Surrogate-model predictions

At the estimated HSE06 level, cadmium at a hafnium site paired with a copper atom at an interstitial site in monoclinic HfO2 (remark: shallow levels aren't counted) shows a transition level above valence band (+1/0) of 1.12 eV.